Surrogate-model predictions for real and hypothetical materials (not simulated directly).

orthorhombic HgBe3S4 [Pmn21], substitutional silver on the mercury site
functional: an ML model of the study of a defect (r²SCAN, against HSE06's band edges, with one trapped carrier's self-interaction removed)
remark: further charges may be stable
defect formation energy at mid-gap under the most favorable growth conditions: -0.10 eV

amorphous Ni63Y37 oxynitride with 22% N
functional: ML-DFT (r2SCAN)
remark: a learned potential made the glass
low-frequency dielectric constant: 17.1

film of I4/mmm La2BiO2 (101) on C2/c Y2SiO5 (10-1)
functional: ML-r²SCAN+rVV10 with HSE06 band edges
remark: this method failed a lab check
n-type SBH: 1.90 eV

(1 1 2) monoclinic RbScCr2O8 surface [C2/m]
functional: ML-RPBE
ΔE_O (RPBE): 3.42 eV